Formula & Space group & Case & Functional & Remark & Result \\
\hline
rhombohedral manganese(III) sulphate (Mn2(SO4)3) & R-3, #148 & - & ML-r2SCAN+U & without LO-TO splitting & highest optical phonon frequency at Γ 1272 cm^-1 \\
triclinic selenium(II) iodide (SeI2) & P1, #1 & - & ML-DD-r2SCANH with spin-orbit coupling & - & estimated band gap Eg 1.87 eV \\
monoclinic Cu15HfO32 & C2/m, #12 & - & ML-HSE06 & - & estimated band gap Eg 0.00 eV \\
triclinic Ba4MgFe4C4O20 & P-1, #2 & - & an ML model of an optimally tuned hybrid & - & estimated band gap Eg 2.89 eV \\
double perovskite strontium iron molybdate & I4/m, #87 & neutral vacant oxygen site, under oxygen-rich conditions & ML-r2SCAN & - & ΔEf 4.61 eV \\
Pm3Nb2N6 & I4/mmm & - & ML-r2SCAN & 4f levels left out & estimated band gap Eg 0.00 eV \\
orthorhombic Mg2HfSe4(001) & Pnma, #62 & - & ML-r2SCAN+rVV10 & - & ionization potential (IP) 6.26 eV \\
rhombohedral KNdS2 & R-3m, #166 & chromium dopant on a neodymium site & ML-r2SCAN+rVV10 with HSE06 band edges & further charges may be stable; 4f levels left out & E(+/0) - E_VBM 0.62 eV \\
SrSc2O4 & Fd-3m & Sr on Sc's site, in the growth that favours it most & ML-r2SCAN with HSE06 band edges & further charges may be stable & formation energy (EF = Eg/2) 0.25 eV \\
orthorhombic Rb9CaSc2Ge3Se13 & Pnma, #62 & - & ML-r2SCAN & - & total (electronic + ionic) dielectric constant 9.5 \\
triclinic Sr7Zn7Si3O18 & P-1, #2 & - & ML-r2SCAN & without LO-TO splitting & highest optical phonon frequency at Γ 968 cm^-1 \\
CoSi2 (110)/phosphorene monolayer contact & - & - & ML-r2SCAN+rVV10 with HSE06 band edges & this method failed a lab check & ΦBn 0.58 eV \\
monoclinic Y12Bi3PO28(40-1) & C2/m, #12 & - & ML-r2SCAN & - & specific surface energy 0.91 J/m^2 \\
β-AlxIn1−xGaO3 (x = 0.75)/β-(AlxGa1−x)2O3 (x = 0.25), strained to β-AlGaO3 (001) & - & - & an ML model of a dielectric-dependent hybrid with spin–orbit coupling & this method failed a lab check & conduction band step from β-Al0.75In0.25GaO3 to β-Al0.5Ga1.5O3 0.01 eV \\
monoclinic Ca3La3AgO2F12(20-1) & Pm, #6 & - & ML-r2SCAN & - & ionization potential (IP) 5.67 eV \\
α-europium(II) metaborate(010) & - & from the bulk band edges & ML-r2SCAN & - & ionization potential (IP) 2.53 eV \\
La6CuSn5 & Immm & - & ML-r2SCAN & - & formation enthalpy -0.76 eV/atom \\
tetragonal Sr2NiRhO6 & I4/m, #87 & - & ML-r2SCAN+U+rVV10 & - & compression modulus 153 GPa \\
non-crystalline Ge0.41Te0.28Si0.17Sb0.14 & - & - & an ML model of a learned potential & - & mass per unit volume 4.96 g/cm³ \\
MgMo2O6 & P42/mnm & temperature: 300 & ML-r2SCAN & - & isotopically pure average lattice thermal conductivity at 300 K (r2SCAN, BTE) 7.6 W/mK \\
cubic lead disulfide (PbS2) & Pa-3, #205 & sulfur vacancy diffusion, path: the easiest & ML-r2SCAN on a learned potential's paths & - & Em 0.66 eV \\
ZnSe/Zn0.8125Cd0.1875S0.75Se0.25, strained to Si0.5Ge0.5 (001) & - & - & ML-HSE06 with spin–orbit coupling & this method failed a lab check & valence band step from Zn0.8125Cd0.1875S0.75Se0.25 to ZnSe 0.42 eV \\
Rh (110)/BiOCl monolayer contact & - & - & ML-r2SCAN+rVV10 with HSE06 band edges & this method failed a lab check & ΦBn -0.22 eV \\
emplectite BiCuS2 (001) contacted by tetragonal Sn (110) & - & - & ML-r2SCAN+rVV10 with HSE06 band edges & this method failed a lab check & ΦBn 0.05 eV \\
cubic ordered HgSe0.75S0.25(100) & P-43m, #215 & - & ML-r2SCAN+rVV10 & - & vacuum work function 5.26 eV \\
orthorhombic Ta2VRh5 & Pbam, #55 & - & ML-r2SCAN & - & formation enthalpy -0.58 eV/atom \\
MoTe2 monolayer/amorphous Ca0.6Si0.4O1.4 interface & - & - & ML-r2SCAN with hybrid band edges & a learned potential made the glass; this method failed a lab check & ΔEc (Ca0.6Si0.4O1.4 relative to MoTe2) 2.88 eV \\
tetragonal K3MnH8 & I-42m, #121 & - & ML-r2SCAN & - & effective mass of holes 15.4 m₀ \\
orthorhombic SrTl2Sb4Ir2(011) & Pmmm, #47 & - & ML-r2SCAN & - & vacuum work function 3.89 eV \\
Rh2Si on ZnO(0001) & - & - & ML-r2SCAN & - & interfacial energy γ 1.02 J/m^2 \\
AgNbO3/KNbO3, strained to La0.5Y0.5ScO3 (001) & - & - & an ML model of a dielectric-dependent hybrid with spin–orbit coupling & this method failed a lab check & conduction band step from AgNbO3 to KNbO3 0.02 eV \\
amorphous Fe70Hf18Ni12 & - & - & ML-r2SCAN & a learned potential made the glass & energy of formation ΔEf 0.01 eV/atom \\